Task: estimate the ML-r²SCAN result for Re₃Zr on an a-SiO₂ substrate (remark: a learned potential made the glass; this method failed a lab check).
Answer: effective work function 3.85 eV

Task: estimate the ML-r²SCAN result for crystalline Hf₃TaN₄ on an a-Al₂O₃ substrate (remark: a learned potential made the glass; this method failed a lab check).
Answer: effective work function 4.93 eV

Q: What does ML-r²SCAN give for BePt on an a-HfO₂ substrate, with 4.5 interfacial O atoms per nm² (remark: a learned potential made the glass; this method failed a lab check)?
A: The effective work function is 4.55 eV.

Task: estimate the ML-r²SCAN result for largely disordered PtY on an a-Al₂O₃ substrate (remark: a learned potential made the glass; this method failed a lab check).
Answer: effective work function 3.40 eV

Q: What does ML-r²SCAN give for Sc3Sr on amorphous ZrO2 with 7 O/nm² between them (remark: a learned potential made the glass; this method failed a lab check)?
A: The effective work function is 3.48 eV.

Q: What does ML-r²SCAN give for crystalline HfVN₂ on an a-ZrO₂ substrate (remark: a learned potential made the glass; this method failed a lab check)?
A: The effective work function is 3.51 eV.

Q: What does ML-r²SCAN give for crystalline Ta₃Mo on an a-SiO₂ substrate (remark: a learned potential made the glass; this method failed a lab check)?
A: The effective work function is 4.10 eV.

Q: What does ML-r²SCAN give for PtHf on an a-ZrO₂ substrate (remark: a learned potential made the glass; this method failed a lab check)?
A: The effective work function is 3.78 eV.

Task: estimate the ML-r²SCAN result for largely disordered W₃Ag on an a-HfO₂ substrate (remark: a learned potential made the glass; this method failed a lab check).
Answer: effective work function 3.96 eV

Q: What does ML-r²SCAN give for largely disordered LaY on an a-Al₂O₃ substrate, with 2 interfacial O atoms per nm² (remark: a learned potential made the glass; this method failed a lab check)?
A: The effective work function is 3.23 eV.

Q: What does ML-r²SCAN give for crystalline WYN₂ on an a-SiO₂ substrate (remark: a learned potential made the glass; this method failed a lab check)?
A: The effective work function is 3.59 eV.

Task: estimate the ML-r²SCAN result for crystalline Re₃W on an a-ZrO₂ substrate (remark: a learned potential made the glass; this method failed a lab check).
Answer: effective work function 4.21 eV